crystal, symmetry, method, surface formation energy [J/m²]
Th2RbSe6(001) surface, Immm, ML-r2SCAN+rVV10, 0.34
GaSnSe2(111) surface, Cc, ML-r2SCAN+rVV10, 0.35
Tl3Rb2S4(010) surface, P1, ML-r2SCAN, 0.22
Os2TcFe5V12Al2(312) surface, Pm-3, ML-r2SCAN, 2.91
CoIn2O4(112) surface, P42/ncm, ML-r2SCAN, 1.22
TaCu3Yb2O6(010) surface, C2/m, ML-r2SCAN, 0.86
UYSr2S6(100) surface, P21/c, ML-r2SCAN+rVV10, 0.79
NiSr4Ba2Ge4(10-11) surface, P63/mmc, ML-r2SCAN, 0.60
TaMnO3(100) surface, Pm-3m, ML-r2SCAN, 0.67
GaBiCl6(100) surface, Cm, ML-r2SCAN, 0.04
ordered Cd0.5Zn0.5Cl2(001) surface, C2/m, ML-r2SCAN+rVV10, 0.10
AgOs3Ga4(120) surface, Cmmm, ML-r2SCAN, 1.43
In5Os3(111) surface, C2/c, ML-r2SCAN, 1.08
ordered YTe0.25Se0.5S0.25(20-1) surface, P2/m, ML-r2SCAN, 0.64
BiAuAg(111) surface, F-43m, ML-r2SCAN, 0.56
Mn13Er10C18(110) surface, I-43m, ML-r2SCAN, 1.94